Rough figures, taken from calculations and perturbed at random

Q: What does approximate HSE06 give for the B–Mn complex (B_Ga–Mn_Ga) in wurtzite GaN?
A: The pairing energy (positive = bound) for (B_Ga-Mn_Ga) (q = +2) formed from B_Ga (q = 0) + Mn_Ga (q = +2) is 0.03 eV.

Q: What does approximate HSE06 give for the N–vacancy pair (N_Si–V_Si) in diamond cubic Si?
A: The charge-state transition level (0/1-) referenced to the VBM is 0.76 eV.

Q: What does approximate HSE06 give for the P–C complex (P_Si–C_i) in 4H-SiC [#186]?
A: The pairing energy (positive = bound) for EF at the CBM is 2.37 eV.

Q: What does approximate HSE06 give for the Ga–Cu complex (Ga_Si–Cu_i) in quartz (SiO2) [#154]?
A: The pairing energy (positive = bound) for EF at midgap is 1.26 eV.

Q: What does approximate HSE06 give for the In–vacancy complex (In_Ga–V_Ga) in beta-Ga2O3 (remark: In_Ga–v_Ga can rearrange into a lower defect; v_Ga can rearrange into a lower defect)?
A: The pairing energy (positive = bound) for (In_Ga-V_Ga) (q = 0) formed from In_Ga (q = 0) + V_Ga (q = 0) is 0.05 eV.

Q: What does approximate HSE06 give for the O vacancy (V_O) in ordered Hf0.5Zr0.5O2 [#7] (ordered mixed crystal)?
A: The charge-state transition level (1+/0) referenced to the VBM is 3.96 eV.

Q: What does approximate HSE06 give for the C–vacancy pair moving on the N sublattice in AlN [#186] (wurtzite, net charge 0)?
A: The migration barrier within the (0 0 1) plane is 4.86 eV.

Task: estimate the approximate HSE06 result for N on O's site next to interstitial H in bixbyite In2O3 [Ia-3].
Answer: pairing energy (positive = bound) for (N_O-H_i) (q = +3) formed from N_O (q = +2) + H_i (q = +1) -0.19 eV

Task: estimate the approximate HSE06 result for the C–Zr complex (C_O–Zr_Hf) in o-HfO2 [#29].
Answer: pairing energy (positive = bound) for (C_O-Zr_Hf) (q = +3) formed from C_O (q = +3) + Zr_Hf (q = 0) 0.22 eV

Q: What does approximate HSE06 give for Li on Zn's site next to N on O's site in InGaZnO4 [P2/m] (an ordered alloy) (remark: N_O(+4) may not be converged)?
A: The pairing energy (positive = bound) for (Li_Zn-N_O) (q = +3) formed from Li_Zn (q = -1) + N_O (q = +4) is 0.98 eV.

Q: What does approximate HSE06 give for a vacancy of C next to interstitial H in C [Fd-3m]?
A: The pairing energy (positive = bound) for neutral defects is 6.26 eV.

Task: estimate the approximate r2SCAN result for H diffusing interstitially in BN [#216] (zinc-blende, singly negative).
Answer: migration barrier for 3D diffusion 1.13 eV

Q: What does approximate HSE06 give for the As–B complex (As_Ga–B_Ga) in cubic GaAs?
A: The pairing energy (positive = bound) for (As_Ga-B_Ga) (q = +2) formed from As_Ga (q = +2) + B_Ga (q = 0) is -0.06 eV.

Task: estimate the approximate r2SCAN result for Si diffusing interstitially in MoS2 [#194] (bulk 2H, net charge 0).
Answer: migration barrier within the (0 0 1) plane 1.27 eV

Task: estimate the approximate HSE06 result for an oxygen divacancy (V_O–V_O) in corundum (Al2O3).
Answer: charge-state transition level (2+/1+) referenced to the VBM 4.09 eV

Task: estimate the approximate HSE06 result for W diffusing interstitially in GeO2 [#152] (α-quartz, doubly positive) (remark: r2SCAN's barrier changed by +0.51 eV from the smaller supercell to the larger, so it may not be converged in the cell's size; In r2SCAN a form with the displaced host atom further from the guest, or the host further rearranged, lies up to 0.1 eV below the lowest compact form).
Answer: migration barrier Em in the [0 0 1] direction 1.83 eV